| compound | symmetry | functional | crystal density [g/cc] |
|---|---|---|---|
| IrFeTi2As2 | Pm | ML-r2SCAN | 8.7 |
| MgNiPtO4 | Imma | ML-r²SCAN+U | 7.3 |